VTaSbTe6 in P21/m was studied in ML-r²SCAN+rVV10, where its least unscreened plasma energy over polarisations equals 0.85 eV.

SrTiAsF in P4/nmm was studied in ML-DFT (r2SCAN), where its least unscreened plasma energy over polarisations equals 0.10 eV.

Sr3Pd3Rh in P21/c was studied in ML-DFT (r2SCAN), where its least unscreened plasma energy over polarisations equals 1.75 eV.

Ca2SrZn2Ge2 in Immm was studied in ML-DFT (r2SCAN), where its least unscreened plasma energy over polarisations equals 1.45 eV.

Within ML-DFT (r2SCAN), PtRhNi6 in P4/mmm is found to have a least unscreened plasma energy over polarisations of 6.24 eV.

Cu2Sr3P4 in C2/m was studied in ML-DFT (r2SCAN), where its least unscreened plasma energy over polarisations equals 1.05 eV.

Within ML-DFT (r2SCAN), Ga4PtCa5 in P4/mmm is found to have a least unscreened plasma energy over polarisations of 5.14 eV.

Within ML-DFT (r2SCAN), GaSc2Si in R3m is found to have a least unscreened plasma energy over polarisations of 2.34 eV.

Sr2RhAg2 in C2/m was studied in ML-DFT (r2SCAN), where its least unscreened plasma energy over polarisations equals 2.59 eV.

IrCo2Sc6 in Immm was studied in ML-DFT (r2SCAN), where its least unscreened plasma energy over polarisations equals 1.42 eV.

Within ML-DFT (r2SCAN), Ir5MoSc4 in Fm-3m is found to have a least unscreened plasma energy over polarisations of 3.28 eV.

Within ML-DFT (r2SCAN), AuZnZrHf in R3m is found to have a least unscreened plasma energy over polarisations of 2.88 eV.

Within ML-DFT (r2SCAN), Cu3As4Ir3Se8 in P-6m2 is found to have a least unscreened plasma energy over polarisations of 1.25 eV.

Within ML-DFT (r2SCAN), BeRuCr2 in Pca21 is found to have a least unscreened plasma energy over polarisations of 1.50 eV.

Within ML-DFT (r2SCAN), PdZrHf2 in P4/mmm is found to have a least unscreened plasma energy over polarisations of 3.71 eV.

Within ML-DFT (r2SCAN), RuMnYSi2 in I-4m2 is found to have a least unscreened plasma energy over polarisations of 3.41 eV.